Machine-learning estimates, not calculations

With ML-r2SCAN+rVV10, we obtain for the cubic LaRu₂(111)/cubic PbTe(100) interface (remark: this method failed a lab check: work of separation) a work of separation per unit area of 1.77 J/m².
With ML-r2SCAN+rVV10, we obtain for the orthorhombic LaRh(010)/cubic KNiF₃(100) interface (remark: this method failed a lab check: work of separation) a work of separation per unit area of 1.69 J/m².
With ML-r2SCAN+rVV10, we obtain for Pnnm In4Te3(010) on P-4m2 InGaSb2(001) [zincblende (100)] a work of separation per unit area of 0.39 J/m².
Calculations on the tetragonal Sn(100)/α-Al(100) interface with ML-r2SCAN+rVV10 yield a work of separation per unit area of 1.27 J/m².
With ML-r2SCAN+rVV10, we obtain for Fd-3m LiZn(111) on R-3m Sb(0001) a work of separation per unit area of 1.06 J/m².
With ML-r2SCAN+rVV10, we obtain for the cubic Co₂MnGa(111)/tetragonal Hf₂Si(211) interface a work of separation per unit area of 4.5 J/m².
Calculations on the rhombohedral Y₂C(0001)/C15 PrMg₂(111) interface with ML-r2SCAN+rVV10 yield a work of separation per unit area of 1.77 J/m².
With ML-r2SCAN+rVV10, we obtain for the orthorhombic SrSn(001)/cubic K₂Se(111) interface (remark: this method failed a lab check: work of separation) a work of separation per unit area of 0.42 J/m².